ML estimates for materials that may not exist.

Ca2SiO4 [P-42m]; ML-DFT-r2SCAN; electronic dielectric permittivity ε_el (r2SCAN meta-GGA) 2.7
Al2CdGeAs4 [I-4, tetragonal]; ML-DFT-HSE06; estimated band gap E_g 1.5 eV
CdTi deposited on a-HfO2; ML-DFT-r2SCAN (remark: a learned potential made the glass; this method failed a lab check); EWF 3.6 eV
KPt2O3 [R-3m], (0001) surface; ML-r2SCAN+rVV10; ionisation energy 1.3 eV